crystal  space group  system  method  remark  formation energy (charge -1, Fermi level at VBM) [eV]
CrSe2  #156  Se-site As (AsSe), Δμ at the growth limit of lowest defect ΔH_f  ML-r²SCAN with HSE06 band edges  further charges may be stable  1.33